formula, symmetry, case, theory, result
PdS4Sb2, #14, (001) surface plane, ML-r2SCAN+rVV10, estimated band gap at the surface 0.8 eV
O5SrTeTi, #7, -, ML-DFT-r2SCAN, band gap Eg neglecting spin-orbit coupling (r2SCAN) 2.9 eV
Au5Mg4Zn, #123, -, ML-DFT-r2SCAN, R_min at the reflectivity dip 81 %
Ba2FeGe3Rh4, #115, -, ML-DFT-r2SCAN, average elastic wave velocity vm 2.5 km/s